- Hg₀.₅Zn₀.₅S: ML-estimated E_g ~ 1.8 eV
- As2 Br3 Pd4: ML-estimated E_g ~ 1.4 eV
- EuYW2O9: ML-estimated E_g ~ 4.1 eV
- Rb2Mg3Se4O12: ML-estimated E_g ~ 5.0 eV
- Ce₀.₆Y₀.₄Lu₅NiO₁₀: ML-estimated E_g ~ 2.5 eV
- B1 O12 P3 Sc2: ML-estimated E_g ~ 6.5 eV
- CdCl2H6O7: ML-estimated E_g ~ 5.1 eV
- Na2Ga2TeSe3 (C2): ML-estimated E_g ~ 2.3 eV
- Cd1 Cs1 Lu1 S3: ML-estimated E_g ~ 3.4 eV
- MoSe₀.₆₅O₁.₃₅: ML-estimated E_g ~ 1.4 eV
- Cs2Cd3Se4: ML-estimated E_g ~ 2.6 eV
- Sr0.04Eu0.96Cd2P2: ML-estimated E_g ~ 1.2 eV
- Sb₀.₀₀₂Te₀.₀₀₃Pb₀.₉₉₉Se₀.₉₉₉: ML-estimated E_g ~ 0.39 eV
- Na₃OI₀.₈₅Br₀.₁₅: ML-estimated E_g ~ 3.5 eV
- Sr₂.₆₃Y₀.₃₇Ge₂.₈₄Sb₀.₁₆Se₈: ML-estimated E_g ~ 1.8 eV
- Na2 O3 Ti1: ML-estimated E_g ~ 5.2 eV